Calculated results with some random noise added

| compound | system | functional | remark | E$_{bind}$ ((Sn$_\text{Hf}$-Sr$_\text{Hf}$)[4-] formed from Sn$_\text{Hf}$[2-] + Sr$_\text{Hf}$[2-], positive = bound) [eV] |
|---|---|---|---|---|
| monoclinic HfO$_{2}$ | strontium incorporated on the hafnium sublattice neighboring tin incorporated on the hafnium sublattice (Sr$_\text{Hf}$–Sn$_\text{Hf}$) | approximate HSE06 | some electrons of Sn_Hf–Sr_Hf(-4) may be the host's own | -0.32 |